Machine-learning estimates, not calculations

- interface between Cu(001) and LaGaO3(120) (orthorhombic perovskite structure): ML-predicted r²SCAN+rVV10 (remark: this method failed a lab check: a work of adhesion's change between two substrates) ideal work of separation 1.19 J/m^2